- PbRh3S6(001) surface (space group Cmcm, No. 63): ML-r2SCAN work function 4.3 eV
- CaBeGe (space group I41md), (112) surface: ML-r2SCAN work function 3.7 eV
- C10H8B2N4F4 (space group C2/m): ML-r²SCAN+rVV10 effective mass of a hole (m*_h) 2.8 m_0
- Li2Ga2TeSe3 (space group C2, No. 5): ML-r2SCAN shear modulus μ 18 GPa